Rough figures, taken from calculations and perturbed at random

bulk 2H-MoS2, nearest-neighbor pair of a vacant S site and substitutional F on the S sublattice by approximate HSE06 (remark: F_S–v_S(+1) has its parts in two layers) -> location of ε(+1/0) above the valence band edge 0.5 eV
diamond cubic Si [Fd-3m], C_i-N_i pair by approximate HSE06 (remark: at or just beyond a band edge in HSE06) -> +1/0 level relative to the VBM 0.06 eV
cubic BN, Be substituting for B as a nearest neighbour of an interstitial H atom by approximate HSE06 -> thermodynamic 0/-2 level above the valence band 4.84 eV
monoclinic ZrO2 [P21/c], substitutional nitrogen on the oxygen sublattice next to a vacancy on the oxygen site by approximate HSE06 -> location of ε(+1/0) above the valence band edge 3.47 eV
polar orthorhombic HfO2, O monovacancy and Y substituting for Hf side by side by approximate HSE06 -> ε(+2/+1) above the valence band maximum 0.36 eV
wurtzite AlN, Ge substituting for Al next to an O_N substitution by approximate HSE06 -> ε(+2/0) − E_V 2.8 eV
wurtzite GaN, one C atom in place of a host Ga atom next to C on the Ga sublattice by approximate HSE06 -> E(+2/+1) − E_VBM 2.45 eV
β-Si3N4, complex of B replacing a Si atom and B on the Si site by approximate HSE06 (remark: the host may rearrange around B_Si–B_Si(+1); the host may rearrange around B_Si–B_Si(0)) -> +1/0 ionization level above the VBM -0.32 eV
C-type Y2O3, nitrogen at an oxygen site paired with a missing oxygen atom by approximate HSE06 -> +2/+1 thermodynamic level (from VBM) 1.4 eV
alpha-quartz SiO2 [P3221], Li interstitial as a nearest neighbour of substitutional S on the O site by approximate HSE06 (remark: S_O–Li_i(+1) is lower with its parts further apart; the host may rearrange around S_O–Li_i(-1)) -> thermodynamic charge transition level (+1/-1) from the valence band 6.04 eV
c-In2O3, Mo on In's site next to interstitial F by approximate HSE06 -> +1/0 ionization level above the VBM 2.95 eV
HfZrO4 [Pc], complex of a lanthanum atom occupying a hafnium site and a vacancy on the oxygen site, an ordered alloy by approximate HSE06 -> energy of the 0/-1 transition above the valence band top 5.27 eV